Estimated by a model fitted to DFT

compound & theory & remark & work of separation [J/m²] \\
\hline
orthorhombic platinum silicide (011)/tetragonal tin(IV) fluoride (001) & surrogate r2SCAN+rVV10 & this method failed a lab check: work of separation & 1.12 \\
hexagonal AuSn(0001)/α-V$_{3}$S(110) & surrogate r2SCAN+rVV10 & - & 2.2 \\
P4/mmm BaNb4O6(001) on Pm-3m KZnF3(100) & surrogate r2SCAN+rVV10 & this method failed a lab check: work of separation & 2.15 \\
trigonal Sb$_{2}$Te(0001)/monoclinic Ga$_{4}$GeO$_{8}$(20$\bar{1}$) & surrogate r2SCAN+rVV10 & this method failed a lab check: work of separation & 0.39 \\
In(101) on N-ended Ti3AlN(001) (antiperovskite structure) & surrogate r2SCAN+rVV10 & this method has passed no lab check, and failed one on pairs that react & 1.81 \\
rhombohedral Y$_{6}$WO$_{12}$(11$\bar{2}$0)/rhombohedral molybdenum disulfide (0001) & surrogate r2SCAN+rVV10 & - & 0.44 \\
hexagonal LaGa$_{2}$(0001)/MAX-phase Ti$_{2}$GaN(0001) & surrogate r2SCAN+rVV10 & - & 3.55 \\
aluminum(111)/lithium gallate (010) (β-NaFeO2 type) interface & surrogate r2SCAN+rVV10 & this method failed a lab check: a work of adhesion's change between two substrates & 1.53 \\
rhombohedral nickel carbide (01$\bar{1}$2)/NaTl-type LiGa(111) & surrogate r2SCAN+rVV10 & - & 2.89 \\
cubic HfRu(100)/hexagonal magnesium(10$\bar{1}$0) & surrogate r2SCAN+rVV10 & - & 3.67 \\
hexagonal Nb$_{4}$AlC$_{3}$(0001)/cubic cadmium sulfide (111)A & surrogate r2SCAN+rVV10 & this method failed a lab check: work of separation & 2.9 \\
tetragonal zirconium trialuminide (001)/CsCl-type YbIn(110) & surrogate r2SCAN+rVV10 & - & 2.12 \\
CaCu5-type ThIr$_{5}$(10$\bar{1}$0)/tetragonal Nb$_{4}$N$_{5}$(100) & surrogate r2SCAN+rVV10 & - & 2.9 \\
B2 TiRe(100)/tetragonal gold(I) iodide (001) & surrogate r2SCAN+rVV10 & this method failed a lab check: work of separation & 1.5 \\
tetragonal trinickel phosphide (101)/hexagonal scandium diboride (10$\bar{1}$1) & surrogate r2SCAN+rVV10 & - & 3.72 \\
orthorhombic yttrium monosilicide (010)/cubic copper(I) chloride (111)A & surrogate r2SCAN+rVV10 & this method failed a lab check: work of separation & 1.75 \\